Machine-learning estimates, not calculations

I4/m Ti4O5(101) on P63/mmc Zr(0001) was studied in ML-estimated r2SCAN+rVV10, where its W_sep equals 3.29 J/m^2. Within ML-estimated r2SCAN+rVV10, CsCl-type NdHg(100) on trigonal MgCl₂(0001) (remark: this method failed a lab check: work of separation) is found to have a W_sep of 0.26 J/m^2.